Estimates, from a fitted model

# ML-estimated low-frequency dielectric constant; ML-estimated energy gap [eV]; ML-estimated Debye temperature θ_D [K]; ML-estimated coefficient of thermal conductivity [W/(m K)]; ML-estimated melting point [kelvins]
Na3LuV2O8: 9.4, 3.57, 395, 2.63, 1400
CrNd2O6: 14.8, 2.35, 359, 2.68, 1800
LiNb2NdO7: 34.0, 3.73, 431, 1.27, 1700
Ba4SbAsO: 28.4, 0.93, 187, 0.74, 1500
NiO7Si2Sr2: 8.4, 4.99, 491, 2.69, 2000
Rb3Er3Se2O10: 10.1, 4.66, 293, 1.38, 1500
LuTiO3: 15.2, 1.39, 435, 3.34, 2400
Ca2NaO6Re (space group P21/c): 17.4, 2.43, 434, 2.34, 1700